Values estimated by a neural network for materials that may not exist:

ML-r2SCAN+rVV10 run on Pd3Sr2 (Cmce), (021) face finished: workfunction = 2.6 eV